Estimated by a model fitted to DFT

{"compound": "zinc-blende GaSb", "system": "Ga on Sb's site next to Li on Ga's site", "method": "ML-predicted HSE06", "binding energy associated with Ga_Sb(0) + Li_Ga(-2) + h⁺ → Ga_Sb–Li_Ga(-1) [eV]": 0.48}